ML estimates for materials that may not exist (not calculations).

| crystal | space group | theory | average electron effective mass [m_e] |
|---|---|---|---|
| Ca₂ScAlTe₅ | Cmc2₁, orthorhombic | ML-r2SCAN+rVV10 | 0.56 |
| CuAg2ZrO4 | I222 | ML-r2SCAN meta-GGA | 3.1 |
| Ca₇HfN₆ | Ibam, orthorhombic | ML-r2SCAN meta-GGA | 0.42 |
| Ag2Se2O7 | P21/c | ML-r2SCAN meta-GGA | 0.43 |
| AcThO₂N | P3̄m1, trigonal | ML-r2SCAN+rVV10 | 0.67 |
| Ba₃As₄Rh₆S₁₅ | P1, triclinic | ML-r2SCAN meta-GGA | 1.39 |
| Ac₅Si₃N₉ | Cmce, orthorhombic | ML-r2SCAN meta-GGA | 1.08 |
| BaCa₂Co₂PoO₈ | P3̄m1, trigonal | ML-r2SCAN+U | 6.4 |